{"compound": "tetragonal SrPt12(101) surface", "space_group": "I4/mmm", "method": "ML-DFT-r2SCAN", "surface formation energy [J/m²]": 1.47}
{"compound": "tetragonal GdIr4Rh4In2(213) surface", "space_group": "I-42m", "method": "ML-DFT-r2SCAN", "surface formation energy [J/m²]": 1.93}
{"compound": "monoclinic Ba2Pt2Sb(010) surface", "space_group": "C2/c", "method": "ML-DFT-r2SCAN", "surface formation energy [J/m²]": 0.62}
{"compound": "trigonal Li2AlHO2(0001) surface", "space_group": "P-3m1", "method": "ML-r2SCAN+rVV10", "surface formation energy [J/m²]": 0.55}
{"compound": "tetragonal YWO4(110) surface", "space_group": "I4_1/amd", "method": "ML-DFT-r2SCAN", "surface formation energy [J/m²]": 0.85}
{"compound": "tetragonal Mg8AlSn7As16(100) surface", "space_group": "I-4", "method": "ML-DFT-r2SCAN", "surface formation energy [J/m²]": 0.66}
{"compound": "trigonal SbAsTe2Se(01-12) surface", "space_group": "P3m1", "method": "ML-r2SCAN+rVV10", "surface formation energy [J/m²]": 0.33}
{"compound": "tetragonal TaCu7(116) surface", "space_group": "I4/mmm", "method": "ML-DFT-r2SCAN", "surface formation energy [J/m²]": 1.82}
{"compound": "tetragonal PtBe(201) surface", "space_group": "P4/mmm", "method": "ML-DFT-r2SCAN", "surface formation energy [J/m²]": 2.01}
{"compound": "triclinic BaZr15O31(100) surface", "space_group": "P1", "method": "ML-DFT-r2SCAN", "surface formation energy [J/m²]": 1.22}
{"compound": "triclinic Tl2Ga3Te4AsS2(101) surface", "space_group": "P1", "method": "ML-r2SCAN+rVV10", "surface formation energy [J/m²]": 0.40}
{"compound": "cubic MgSe(110) surface", "space_group": "Fm-3m", "method": "ML-DFT-r2SCAN", "surface formation energy [J/m²]": 0.64}
{"compound": "LuScHg", "space_group": "Pnma", "system": "(013) surface", "method": "ML-DFT-PBEsol", "surface formation energy [J/m²]": 1.42}
{"compound": "monoclinic Na2CeUTe4(501) surface", "space_group": "P2/m", "method": "ML-DFT-r2SCAN", "surface formation energy [J/m²]": 0.35}
{"compound": "tetragonal VW2B(110) surface", "space_group": "P4_2/n", "method": "ML-DFT-r2SCAN", "surface formation energy [J/m²]": 3.41}
{"compound": "hexagonal BaGa(BO3)F2(11-24) surface", "space_group": "P-62c", "method": "ML-r2SCAN+rVV10", "surface formation energy [J/m²]": 1.00}
{"compound": "tetragonal Rh3AlIn4(213) surface", "space_group": "I4/mmm", "method": "ML-DFT-r2SCAN", "surface formation energy [J/m²]": 1.00}
{"compound": "tetragonal Ca8As4H2O(101) surface", "space_group": "I4/mmm", "method": "ML-r2SCAN+rVV10", "surface formation energy [J/m²]": 0.90}
{"compound": "rhombohedral Zr6GaGeN3(01-18) surface", "space_group": "R3m", "method": "ML-DFT-r2SCAN", "surface formation energy [J/m²]": 1.79}
{"compound": "orthorhombic Rb2HgTiS4(113) surface", "space_group": "Fddd", "method": "ML-r2SCAN+rVV10", "surface formation energy [J/m²]": 0.30}
{"compound": "Hf3SeS", "space_group": "Pm", "system": "(001) surface", "method": "ML-DFT-r2SCAN", "surface formation energy [J/m²]": 0.94}
{"compound": "monoclinic Ti6Cu3GeN11(111) surface", "space_group": "Cm", "method": "ML-DFT-r2SCAN", "surface formation energy [J/m²]": 1.31}
{"compound": "Al3Zn2Ga", "space_group": "C2/m", "system": "(100) surface", "method": "ML-DFT-r2SCAN", "surface formation energy [J/m²]": 0.76}
{"compound": "NbPt5Al", "space_group": "P4/mmm", "system": "(201) surface", "method": "ML-DFT-r2SCAN", "surface formation energy [J/m²]": 1.97}